Rough figures, taken from calculations and perturbed at random

compound  symmetry  case  theory  result
alpha-Al2O3  R-3c, rhombohedral  (Hf_Al + V_Al) complex  approximate HSE06  charge-state transition level (2+/+) referenced to the VBM 0.43 eV
monoclinic ZrO2  P21/c  Sr on Zr's site next to a vacancy of O  approximate HSE06  charge-state transition level (-/2-) referenced to the VBM 4.34 eV